Calculated results with some random noise added

crystal & symmetry & system & functional & remark & result \\
\hline
Y2O3 & Ia-3 & Ni atom at an interstitial site in the +2 charge state, bixbyite, unpaired electrons: 2 & approximate HSE06 & - & migration barrier (in all three dimensions) 1.33 eV \\
baddeleyite-type HfO2 & - & copper atom at an interstitial site beside sulfur at an oxygen site & approximate HSE06 & a level of S_O–Cu_i may be missing & stabilization energy of the pair in S_O(0) + Cu_i(+1) → S_O–Cu_i(+1) 0.91 eV \\
4H-SiC & - & nearest-neighbor pair of a vacancy on the silicon site and germanium on the silicon site & approximate HSE06 & Ge_Si–v_Si(0) can rearrange into a lower defect; Ge_Si–v_Si can rearrange into a lower defect; v_Si can rearrange into a lower defect & charge-neutral pair binding energy 0.4 eV \\
HfZrO4 & Pc & Sr_Hf-Ta_Hf complex, an ordered alloy & approximate HSE06 & the host may rearrange around Sr_Hf–Ta_Hf(+2); the host may rearrange around Sr_Hf–Ta_Hf(+1) & transition level above valence band (+2/+1) 0.49 eV \\
α-Al2O3 & - & vacant oxygen site beside carbon in place of one aluminum atom & approximate HSE06 & C_Al–v_O(-2) can rearrange into a lower defect; C_Al–v_O can rearrange into a lower defect; the host may rearrange around C_Al(-2) & pair binding energy (C_Al(-2) + v_O(0) → C_Al–v_O(-2)) 2.13 eV \\
wurtzite GaN & - & one O atom in place of a host N atom immediately neighbouring the Mg_Ga substitutional defect & approximate HSE06 & - & pair binding energy (Mg_Ga(-1) + O_N(+1) → Mg_Ga–O_N(0)) 0.87 eV \\
β-Ga2O3 & C2/m & N_O substitutional defect immediately neighbouring substitutional Al on the Ga site & approximate HSE06 & - & thermodynamic charge transition level (0/-1) from the valence band 2.79 eV \\